Machine-learning estimates, not calculations

Pmmn Ag3Sn(100) on R3m InSe(0001) / ML-r2SCAN+rVV10 (remark: this method failed a lab check: work of separation) / ideal work of separation: 0.38 J m-2
film of V(100) on Y$_2$BiO$_2$(103) / ML-r2SCAN+rVV10 / ideal work of separation: 2.19 J m-2
TiAl-ended Ti$_3$AlC(001) (antiperovskite type)/Pt(111) interface / ML-r2SCAN+rVV10 (remark: this method has passed no lab check, and failed one on pairs that react) / ideal work of separation: 5.14 J m-2
P4/nmm ZrS(001) on Fm-3m SrS(100) / ML-r2SCAN+rVV10 (remark: this method failed a lab check: work of separation) / ideal work of separation: 0.39 J m-2
film of BaS(100) on InSb(100) / ML-r2SCAN+rVV10 / ideal work of separation: 0.61 J m-2
film of LaN(100) on Cu$_3$NbS$_4$(100) / ML-r2SCAN+rVV10 / ideal work of separation: 1.33 J m-2
film of OsSb$_2$(010) on SnS$_2$(0001) / ML-r2SCAN+rVV10 / ideal work of separation: 0.29 J m-2
film of Ni$_3$Sn$_4$(100) on NaYS$_2$(10$\bar{1}$4) / ML-r2SCAN+rVV10 (remark: this method failed a lab check: work of separation) / ideal work of separation: 1.39 J m-2